an ML model of a learned potential gives amorphous Al58Si19Y16Hf7 oxide a density of 3.56 g/cm³.
an ML model of a learned potential gives amorphous Si67Y33 oxynitride with 37% N a density of 3.62 g/cm³.
an ML model of a learned potential predicts that a-Al0.68Sc0.27Ge0.05O1.53 has a density of 3.25 g/cm³.
an ML model of a learned potential gives amorphous tantalum silicon lanthanum oxynitride (Si/(Ta+Si+La) = 0.4, La/(Ta+Si+La) = 0.2, N/(N+O) = 0.24) a density of 5.71 g/cm³.
an ML model of a learned potential predicts that amorphous silicon yttrium oxynitride (Y/(Si+Y) = 0.17, N/(N+O) = 0.07) has a density of 2.75 g/cm³.
an ML model of a learned potential gives a-Te0.47Sb0.33Ge0.2 a density of 5.85 g/cm³.
an ML model of a learned potential gives a-Se0.62Ge0.22Si0.09Te0.07 a density of 3.81 g/cm³.
an ML model of a learned potential predicts that a-Si0.31Al0.3Y0.28Ta0.11O1.77 has a density of 4.05 g/cm³.